Surrogate-model predictions

Crystal & Functional & Work of separation [J/m²] \\
\hline
Cmcm Nb2B3(010) on Cmcm CaTi2O4(010) & surrogate r2SCAN+rVV10 & 3.8 \\
cubic CoSi$_2$(111)/Cu3Au-type VIr$_3$(100) & surrogate r2SCAN+rVV10 & 4.8 \\